Formula  Functional  Remark  Electron injection barrier [eV]
orthorhombic Sr2SnS4(100) with an α-Al(100) overlayer  ML-r²SCAN+rVV10 with HSE06 band edges  this method failed a lab check  0.91
TiO2(110) (P42/mnm) with a hexagonal LiPd(10-10) overlayer  ML-r²SCAN+rVV10 with HSE06 band edges  this method failed a lab check  0.43
tetragonal InGaP2(001) [zincblende (100)] with a L21 Co2FeGa(100) overlayer  ML-r²SCAN+rVV10 with HSE06 band edges  this method failed a lab check  0.95
Im-3m Ta(100) on P-3m1 Ge2As2Te5(0001)  ML-r²SCAN+rVV10 with HSE06 band edges  this method failed a lab check  0.16
P-6m2 MoP(10-10) on R-3m Ca2PI(0001)  ML-r²SCAN+rVV10 with HSE06 band edges  this method failed a lab check  1.63
cubic CaO(100) with a β-Co(100) overlayer, lattice match 2  ML-r²SCAN+rVV10 with HSE06 band edges  this method failed a lab check  2.27
C-type Gd2O3(110) with a cubic LaRh2(110) overlayer  ML-r²SCAN+rVV10 with HSE06 band edges  this method failed a lab check; 4f levels left out  1.40
chalcopyrite MgGeP2(100) with a trigonal Ag2F(10-10) overlayer  ML-r²SCAN+rVV10 with HSE06 band edges  this method failed a lab check  1.51
rhombohedral Al2O3(01-12) with a L12 TmIn3(110) overlayer  ML-r²SCAN+rVV10 with HSE06 band edges  this method failed a lab check; 4f levels left out  3.11
Fm-3m CoSi2(111) on P21 HfZrO4(001) [ferroelectric hafnia (100)]  ML-r²SCAN+rVV10 with HSE06 band edges  this method failed a lab check  1.28
Pm-3m CuAu3(110) on F-43m AlSb(110)  ML-r²SCAN+rVV10 with HSE06 band edges  this method failed a lab check  1.04
cubic ZnAl2O4(110) with a cubic TiN(100) overlayer, lattice match 2  ML-r²SCAN+rVV10 with HSE06 band edges  this method failed a lab check  1.87
P-3m1 Ag2F(10-10) on I-42d CuBS2(101)  ML-r²SCAN+rVV10 with HSE06 band edges  this method failed a lab check  1.92
hexagonal BN(0001) with a face-centered cubic Ag(100) overlayer  ML-r²SCAN+rVV10 with HSE06 band edges  this method failed a lab check  2.33
antifluorite Be2C(111) with a monoclinic Ni3Sn4(20-1) overlayer  ML-r²SCAN+rVV10 with HSE06 band edges  this method failed a lab check  1.26
Fm-3m Al(111) on F-43m BeS(110)  ML-r²SCAN+rVV10 with HSE06 band edges  this method failed a lab check  1.40
γ-Mg2GeO4(111) with an α-Al(111) overlayer  ML-r²SCAN+rVV10 with HSE06 band edges  this method failed a lab check  0.91
P4/mmm FePt(001) on Cmc21 Ag2GeS3(100)  ML-r²SCAN+rVV10 with HSE06 band edges  this method failed a lab check  0.61
orthorhombic K2PtS2(011) with a β-Co(100) overlayer, lattice match 2  ML-r²SCAN+rVV10 with HSE06 band edges  this method failed a lab check  0.56
wurtz-stannite AgCd2GaS4(010) with a cubic PrH2(110) overlayer  ML-r²SCAN+rVV10 with HSE06 band edges  this method failed a lab check; 4f levels left out  0.12
monoclinic Cu2GeS3(010) with a fcc Cu(110) overlayer  ML-r²SCAN+rVV10 with HSE06 band edges  this method failed a lab check  0.50
monoclinic InTaO4(010) with a hexagonal Zr(10-10) overlayer  ML-r²SCAN+rVV10 with HSE06 band edges  this method failed a lab check  0.94
P6/mmm CoSn(10-10) on P21/c La2SiO5(100)  ML-r²SCAN+rVV10 with HSE06 band edges  this method failed a lab check  2.58
chalcopyrite AgAlTe2(110) with a trigonal NiTe2(0001) overlayer  ML-r²SCAN+rVV10 with HSE06 band edges  this method failed a lab check  1.27
cubic BAs(110) with a trigonal Sc2C(0001) overlayer  ML-r²SCAN+rVV10 with HSE06 band edges  this method failed a lab check  1.31
monoclinic Nb2O5(100) with a cubic LaMg(110) overlayer  ML-r²SCAN+rVV10 with HSE06 band edges  this method failed a lab check  0.24
InSe(0001) (P63/mmc) with a cubic ScPt3(100) overlayer  ML-r²SCAN+rVV10 with HSE06 band edges  this method failed a lab check  0.27
P4/mmm FePt(001) on Pnna GeAsSe(001)  ML-r²SCAN+rVV10 with HSE06 band edges  this method failed a lab check  1.27
wurtz-stannite AgCd2GaS4(100) with a face-centered cubic Ac(110) overlayer  ML-r²SCAN+rVV10 with HSE06 band edges  this method failed a lab check  0.09
cubic ZnS(100) with a hexagonal YSi2(11-20) overlayer, lattice match 2  ML-r²SCAN+rVV10 with HSE06 band edges  this method failed a lab check  1.54
Pm-3m ZrIr3(100) on Fd-3m ZnAl2O4(100)  ML-r²SCAN+rVV10 with HSE06 band edges  this method failed a lab check  2.36
rhombohedral BaSnF6(11-20) with a Cu3Au-type HfIr3(111) overlayer  ML-r²SCAN+rVV10 with HSE06 band edges  this method failed a lab check  1.10